Estimates, from a fitted model

Table. ML-estimated elastic constant C44 [gigapascals].
sodium iridium fluoride (Na2IrF6) 23.1
MgP2 28.2
Mg8Mn3Si2Ge5 45.8
zinc antimonide (ZnSb2) 19.9
Mo3Sb5.8Te1.2 72
erbium vanadium silver oxide (ErV4AgO12) 28.2
CaFeBrF4 19.0
niobium thallium oxide (NbTlO4) 35.8
BCl2.7H0.3 [P6_3/m] 2.93
Mo3Sb3.79Te3.21 66
intermetallic InCu 40.1
NaBr0.5Cl0.5 11.7
intermetallic CeRhSn5 38.8
cesium potassium zinc chloride (Cs3K5ZnCl10) 5.4
potassium magnesium bromide (KMgBr3) [P6_3/mmc] 6.3
Y4Mn0.95Au0.05Ga6Ge6 45.9
Cd2SbF 8.8
Yb0.8Ho0.2 21.2
silver sodium bromide (Ag0.6Na0.4Br) 7.6
intermetallic NaNd3Pt9 72
niobium vanadium silicide (Nb2.4V0.6Si) 98
K2SBr6 9.4
cadmium telluride (Cd0.99Te0.01) 20.2
H3Si 1.78